Calculated results with some random noise added

We ran approximate HSE06 on the N(O)-Al(Ga) complex in beta-gallium sesquioxide in C2/m (remark: Al_Ga–N_O(+4) has rearranged away from the named sites; the host may rearrange around Al_Ga–N_O(+4)) and found that its binding energy (positive if they attract) (Al_Ga(0) + N_O(+4) → Al_Ga–N_O(+4)) is -0.18 eV.
We ran approximate HSE06 on the Na(i)-Au(Si) complex in elemental silicon (Si) and found that its transition level above valence band (+1/0) is 0.58 eV.
We ran approximate HSE06 on the V(O)-Zn(Sn) complex in rutile tin(IV) oxide and found that its binding energy (positive if they attract) (between neutral defects) is 4.42 eV.
When the Sr(Hf)-Al(Zr) complex in hafnium zirconate (HfZrO4) in Pc (ordered alloy) is calculated with approximate HSE06 (remark: the host may rearrange around Al_Zr–Sr_Hf(-1)), the binding energy (positive if they attract) (Al_Zr(-1) + Sr_Hf(0) → Al_Zr–Sr_Hf(-1)) is 1.55 eV.
We ran approximate HSE06 on the Ga(Al)-C(N) complex in aluminium nitride (AlN) and found that its binding energy (positive if they attract) (C_N(-1) + Ga_Al(0) → C_N–Ga_Al(-1)) is 0.36 eV.
When the Cu(i)-Y(Hf) complex in monoclinic hafnium(IV) oxide is calculated with approximate HSE06, the transition level above valence band (+1/0) is 2.91 eV.
We ran approximate HSE06 on the V(C)-V(C) complex in 4H-carborundum and found that its transition level above valence band (+1/0) is 1.6 eV.
We ran approximate HSE06 on the Na(Zn)-Ag(Zn) complex in zinc monoxide (ZnO) and found that its transition level below conduction band (0/-1) is 1.1 eV.
We ran approximate HSE06 on the C(i)-B(C) complex in cubic diamond (carbon) and found that its transition level above valence band (+1/0) is 1.15 eV.
We ran approximate HSE06 on the Be(Ga)-As(Ga) complex in gallium monoarsenide (GaAs) and found that its binding energy (positive if they attract) (As_Ga(0) + Be_Ga(-1) → As_Ga–Be_Ga(-1)) is -0.13 eV.
When N on O's site next to a vacancy of Al in α-Al2O3 in R-3c is calculated with approximate HSE06 (remark: N_O–v_Al(-4) may not be converged; N_O–v_Al can rearrange into a lower defect), the transition level above valence band (-3/-4) is 4.5 eV.
When the H(i)-Ge(Y) complex in cubic yttrium sesquioxide in Ia-3 is calculated with approximate HSE06, the transition level above valence band (+2/0) is 2.77 eV.